{"formula": "W (wolfram)", "sg": "Pm-3n", "case": "dilute Hf impurity", "xc": "ML-r²SCAN", "solution energy relative to the elemental solute [eV]": 0.24}
{"formula": "body-centered cubic niobium metal", "case": "dilute Ti impurity", "xc": "ML-r²SCAN", "solution energy relative to the elemental solute [eV]": 0.20}